Task: estimate the ML-r²SCAN result for the amorphous SiO₂/HfO₂ interface modified by an oxide layer of 75 at.% Ti and 25 at.% Nb on a cation basis (remark: a learned potential made the glass; this method failed a lab check; the HfO2 is largely crystalline).
Answer: threshold voltage shift -0.12 V

Q: What does ML-r²SCAN give for the amorphous SiO₂/HfO₂ interface modified by an oxide layer of 50 at.% Dy and 50 at.% Rb on a cation basis (remark: a learned potential made the glass; this method failed a lab check; the HfO2 is largely crystalline)?
A: The threshold voltage shift is -1.20 V.

Q: What does ML-r²SCAN give for the amorphous SiO₂/HfO₂ interface modified by an oxide layer of 75 at.% Eu and 25 at.% Tm on a cation basis (remark: a learned potential made the glass; this method failed a lab check; the HfO2 is largely crystalline)?
A: The threshold voltage shift is -0.38 V.

Task: estimate the ML-r²SCAN result for the amorphous SiO₂/HfO₂ interface modified by an oxide layer of 50 at.% Sr and 50 at.% Zr on a cation basis (remark: a learned potential made the glass; this method failed a lab check; the HfO2 is largely crystalline).
Answer: threshold voltage shift -0.69 V

Task: estimate the ML-r²SCAN result for amorphous SiO2/HfO2 with an oxide layer of 75% Al and 25% Ac (remark: a learned potential made the glass; this method failed a lab check; the HfO2 is largely crystalline).
Answer: threshold voltage shift -0.14 V

Q: What does ML-r²SCAN give for amorphous SiO2/HfO2 with an oxide layer of Tb (remark: a learned potential made the glass; this method failed a lab check; the HfO2 is largely crystalline)?
A: The threshold voltage shift is -0.41 V.

Task: estimate the ML-r²SCAN result for the amorphous SiO₂/HfO₂ interface modified by an oxide layer of 50 at.% Al and 50 at.% U on a cation basis (remark: a learned potential made the glass; this method failed a lab check; the HfO2 is largely crystalline).
Answer: threshold voltage shift -0.01 V

Q: What does ML-r²SCAN give for the amorphous SiO₂/HfO₂ interface modified by an oxide layer of 75 at.% Sr and 25 at.% V on a cation basis (remark: a learned potential made the glass; this method failed a lab check; the HfO2 is largely crystalline)?
A: The threshold voltage shift is -0.92 V.

Task: estimate the ML-r²SCAN result for the amorphous SiO₂/HfO₂ interface modified by an oxide layer of 75 at.% Ta and 25 at.% Ag on a cation basis (remark: a learned potential made the glass; this method failed a lab check; the HfO2 is largely crystalline).
Answer: threshold voltage shift -0.50 V

Q: What does ML-r²SCAN give for the amorphous SiO₂/HfO₂ interface modified by an oxide layer of 75 at.% V and 25 at.% Lu on a cation basis (remark: a learned potential made the glass; this method failed a lab check; the HfO2 is largely crystalline)?
A: The threshold voltage shift is -0.15 V.

Task: estimate the ML-r²SCAN result for the amorphous SiO₂/HfO₂ interface modified by an oxide layer of 75 at.% W and 25 at.% Zr on a cation basis (remark: a learned potential made the glass; this method failed a lab check; the HfO2 is largely crystalline).
Answer: threshold voltage shift -0.18 V

Q: What does ML-r²SCAN give for the amorphous SiO₂/HfO₂ interface modified by an oxide layer of 75 at.% Ge and 25 at.% Ga on a cation basis (remark: a learned potential made the glass; this method failed a lab check; the HfO2 is largely crystalline)?
A: The threshold voltage shift is -0.01 V.

Task: estimate the ML-r²SCAN result for the amorphous SiO₂/HfO₂ interface modified by an oxide layer of 75 at.% Ti and 25 at.% Ba on a cation basis (remark: a learned potential made the glass; this method failed a lab check; the HfO2 is largely crystalline).
Answer: threshold voltage shift -0.50 V

Task: estimate the ML-r²SCAN result for the amorphous SiO₂/HfO₂ interface modified by an oxide layer of 50 at.% Mg and 50 at.% Mo on a cation basis (remark: a learned potential made the glass; this method failed a lab check; the HfO2 is largely crystalline).
Answer: threshold voltage shift -0.23 V

Q: What does ML-r²SCAN give for amorphous SiO₂/HfO₂ with a mixed-oxide dipole layer (50% Eu, 50% Ho, 10.9×10¹⁴ cations/cm²) (remark: a learned potential made the glass; this method failed a lab check; the HfO2 is largely crystalline)?
A: The threshold voltage shift is -0.39 V.

Q: What does ML-r²SCAN give for the amorphous SiO₂/HfO₂ interface modified by an oxide layer of 75 at.% Ti and 25 at.% Zr on a cation basis (remark: a learned potential made the glass; this method failed a lab check; the HfO2 is largely crystalline)?
A: The threshold voltage shift is -0.07 V.

Task: estimate the ML-r²SCAN result for the amorphous SiO₂/HfO₂ interface modified by an oxide layer of 75 at.% Po and 25 at.% Sr on a cation basis (remark: a learned potential made the glass; this method failed a lab check; the HfO2 is largely crystalline).
Answer: threshold voltage shift -0.94 V

Task: estimate the ML-r²SCAN result for the amorphous SiO₂/HfO₂ interface modified by an oxide layer of 50 at.% Ag and 50 at.% Na on a cation basis (remark: a learned potential made the glass; this method failed a lab check; the HfO2 is largely crystalline).
Answer: threshold voltage shift -1.30 V

Q: What does ML-r²SCAN give for amorphous SiO₂/HfO₂ with a mixed-oxide dipole layer (50% Ga, 50% Y, 3.6×10¹⁴ cations/cm²) (remark: a learned potential made the glass; this method failed a lab check; the HfO2 is largely crystalline)?
A: The threshold voltage shift is -0.17 V.

Q: What does ML-r²SCAN give for the amorphous SiO₂/HfO₂ interface modified by an oxide layer of 75 at.% Tb and 25 at.% Zr on a cation basis (remark: a learned potential made the glass; this method failed a lab check; the HfO2 is largely crystalline)?
A: The threshold voltage shift is -0.33 V.

Task: estimate the ML-r²SCAN result for amorphous SiO2/HfO2 with an oxide layer of 75% Sc and 25% B (remark: a learned potential made the glass; this method failed a lab check; the HfO2 is largely crystalline).
Answer: threshold voltage shift -0.13 V

Q: What does ML-r²SCAN give for the amorphous SiO₂/HfO₂ interface modified by an oxide layer of 75 at.% B and 25 at.% Cs on a cation basis (remark: a learned potential made the glass; this method failed a lab check; the HfO2 is largely crystalline)?
A: The threshold voltage shift is -0.97 V.

Q: What does ML-r²SCAN give for the amorphous SiO₂/HfO₂ interface modified by an oxide layer of 75 at.% Dy and 25 at.% Zr on a cation basis (remark: a learned potential made the glass; this method failed a lab check; the HfO2 is largely crystalline)?
A: The threshold voltage shift is -0.31 V.

Q: What does ML-r²SCAN give for the amorphous SiO₂/HfO₂ interface modified by an oxide layer of 75 at.% Ti and 25 at.% Nd on a cation basis (remark: a learned potential made the glass; this method failed a lab check; the HfO2 is largely crystalline)?
A: The threshold voltage shift is -0.19 V.